Calculated results with some random noise added

At the approximate HSE06 level, As substituting for Si paired with substitutional Mg on the Si sublattice in 4H-SiC shows a binding energy when E_F lies at the valence band's top of -0.05 eV.

According to approximate HSE06, the Cd-on-Ga substitution directly beside Fe substituting for Ga in wurtzite GaN (P63mc) has a stabilization energy of the pair in Cd_Ga(0) + Fe_Ga(0) → Cd_Ga–Fe_Ga(0) of 0.05 eV.